Formula; Symmetry; Functional; Cohesive energy [eV/atom]
BeY3Si4; Imm2; ML-r2SCAN+rVV10; 5.32
Co24Cu8Ru3C; I4/mmm; ML-r²SCAN; 4.63
Al5V10Ga12Ir; C2/m; ML-r²SCAN; 4.05
Pd4Pt3H3; R-3m; ML-r2SCAN+rVV10; 4.38
Ag5SbSe4; Cmc21; ML-r2SCAN+rVV10; 3.05
Ra2Sr5InSnN4; C2/m; ML-r2SCAN+rVV10; 3.67
La2MnBIr2Pd6; Immm; ML-r²SCAN; 5.30
TlAuS2; R-3m; ML-r2SCAN+rVV10; 3.26
Ca4NiCu3; Pmm2; ML-r²SCAN; 3.18
Ag2Rh2In3Sn; Cm; ML-r²SCAN; 3.65
Rb4TeSe3O14; Cm; ML-r²SCAN; 3.64
Ta2SiPd9Rh2Au8; I4mm; ML-r2SCAN+rVV10; 4.95
PdY2; I4/mcm; ML-r²SCAN; 4.77
Ag3Li; P63/mmc; ML-r2SCAN+rVV10; 2.87
TaNi6Cu; P-6m2; ML-r²SCAN; 5.07
Ti2NpWN4; Pmmn; ML-r²SCAN; 6.62